Properties predicted by machine learning:

[ML-r2SCAN meta-GGA] RuAuAl2 (P4/mmm): reflectance (633 nm) = 52.5 %
[ML-r2SCAN meta-GGA] Ni4In (I4/m): reflectance (633 nm) = 64.7 %